Machine-learning estimates, not calculations

Crystal; Theory; Remark; Work of separation W_sep [J/m^2]
Ta(110) on a rhombohedral GeTe(11-20) substrate; estimated r2SCAN+rVV10; this method failed a lab check: work of separation; 2.66
Ti3SiC2(0001) on a CoSi2(110) substrate; estimated r2SCAN+rVV10; -; 4.82
Pm-3m TmAu(111) on Im-3m Li(100); estimated r2SCAN+rVV10; -; 1.77
Ni3P(110) on a LaTe(100) substrate; estimated r2SCAN+rVV10; -; 1.84
I4/mmm Sr3Ti2O7(001) on P4/nmm WO3(001); estimated r2SCAN+rVV10; -; 0.47
Yb(100) on a Ru2Si(001) substrate; estimated r2SCAN+rVV10; -; 2.75
ScPt(110) on a NdSe(100) substrate; estimated r2SCAN+rVV10; -; 1.41
P-3m1 PtSe2(0001) on I4/mmm Bi2O2Se(101); estimated r2SCAN+rVV10; this method failed a lab check: work of separation; 0.35
P63/mmc Lu(10-10) on R-3m NaYS2(0001); estimated r2SCAN+rVV10; this method failed a lab check: work of separation; 0.85
SnS2(0001) on a KSmS2(10-11) substrate; estimated r2SCAN+rVV10; -; 0.22
PtTe2(0001) on a PbF2(111) substrate; estimated r2SCAN+rVV10; this method failed a lab check: work of separation; 0.4
Pd2B(110) on a MgGeN2(010) substrate; estimated r2SCAN+rVV10; this method failed a lab check: work of separation; 1.44
Nb4N5(001) on a Cs2PtCl6(100) substrate; estimated r2SCAN+rVV10; this method failed a lab check: work of separation; 0.52
WC(10-10) on a TaB2(10-11) substrate; estimated r2SCAN+rVV10; -; 3.64
PdSi(101) on a PtSi(011) substrate; estimated r2SCAN+rVV10; -; 2.17
Fm-3m ZrC(100) on I4/m Zr5Te4(110); estimated r2SCAN+rVV10; -; 1.18